| crystal | space group | system | functional | formation energy [eV] |
|---|---|---|---|---|
| TiGe$_{2}$O$_{6}$ | Cc | neutral germanium vacancy, Ge-rich | ML-DFT-r2SCAN | 9.04 |
| Ca$_{2}$LuInTe$_{4}$ | Cmmm | neutral lutetium vacancy, Lu-rich | ML-r2SCAN+rVV10 | 3.58 |
| Y$_{3}$Mn$_{2}$Sb$_{3}$O$_{14}$ | R$\bar{3}$m | neutral antimony vacancy, Sb-rich | ML-r2SCAN+U | 7.05 |
| NbMnGe | P-62m | neutral Nb vacancy, Nb-rich | ML-DFT-r2SCAN | 2.36 |
| Sn$_{2}$ErS$_{3}$ | P$\bar{3}$m1 | neutral sulfur vacancy, S-rich | ML-r2SCAN+rVV10 | 2.41 |
| Ta$_{4}$Al$_{3}$In$_{6}$ | P6$_{3}$/mmc | neutral indium vacancy, In-rich | ML-DFT-r2SCAN | 0.91 |
| Pr$_{2}$ZrCo$_{5}$Ni$_{20}$B$_{16}$ | Pmc2$_{1}$ | neutral boron vacancy, B-rich | ML-DFT-r2SCAN | 0.92 |
| Rb$_{2}$AlH$_{4}$F | P4/mmm | neutral hydrogen vacancy, H-rich | ML-DFT-r2SCAN | 1.49 |
| CuAl$_{3}$O$_{6}$ | R$\bar{3}$ | neutral oxygen vacancy, O-rich | ML-DFT-r2SCAN | 2.27 |
| InSn$_{2}$SbSe$_{5}$ | P$\bar{1}$ | neutral selenium vacancy, Se-rich | ML-r2SCAN+rVV10 | 1.67 |
| Pt$_{8}$GeP$_{7}$ | P$\bar{1}$ | neutral germanium vacancy, Ge-rich | ML-DFT-r2SCAN | 1.44 |
| KCuO2 | P2/m | neutral O vacancy, O-rich | ML-DFT-r2SCAN | 1.85 |
| Cs$_{3}$Sr$_{2}$PaS$_{6}$ | C2/m | neutral protactinium vacancy, Pa-rich | ML-DFT-r2SCAN | 10.71 |
| CaAu$_{11}$In | C2/m | neutral gold vacancy, Au-rich | ML-DFT-r2SCAN | 0.27 |
| TlV$_{5}$Se$_{8}$ | C2/m | neutral selenium vacancy, Se-rich | ML-r2SCAN+rVV10 | 2.70 |
| V$_{2}$SiO$_{5}$ | Fddd | neutral vanadium vacancy, V-rich | ML-r2SCAN+U | 5.11 |